Estimates, from a fitted model

Columns: ML-estimated volume per atom [Å³]; ML-estimated incompressibility [GPa]
SrSi₄ 20.6 70
K₃Na₃In₂H₁₂ 14.95 19.6
cerium monoxide 16.16 131
CuSiPtS₂ 16.97 113
Na₁.₁₄Mg₁.₈₃Al₄.₇₄Ge₀.₁Si₁.₁₃O₁₂ 11.50 114
Na₀.₇Rb₁.₃Se 34.2 19.2
Zr0.88Y0.12O1.91 11.71 182
Nd₂CoSe₄ 23.4 69
Ta₄Te₉Cl₄O 27.3 35.7
V₂AuBr₅O₁₉ 15.20 21.2
MnTl4I6 38.0 17.0
Zn₀.₅₄Co₂.₄₆O₄ 9.35 226
BaKYF₆ 16.00 49.3
TmPt₂P₂ 16.14 166
Rb₂Ti₇Se₁₅ 25.2 32.0
Gd₂TiPt₄Sb₄ 22.0 120
Na4ScMo4P3O23 13.24 55
LiTiAsO₅ 11.57 87
TbRuB2 12.49 186
SrH₁₂SO₁₀ 9.57 26.6
Zn3H10P2Se4B10O8 13.84 19.2
Gd₄Te₄PbO₃ (P3̄m1, #164) 24.3 56
Ag₃InP₂ 18.97 80
K3ScO3 19.04 47.9
RbV₅Pb₂O₁₅ 14.60 55
KBe₄Ba₃Cu₃As₇O₂₈ 13.82 57
CdCu3S4 18.96 81
CdHg₄C₆O₆Cl₄N₆ 18.20 20.0
RbP₃Se₂O₁₂ 14.12 33.0
CrNiTe₄ 23.6 47.7
YbGa3Ca4S12 (R32) 23.4 49.5
NaLi₃Se₂ 19.36 32.6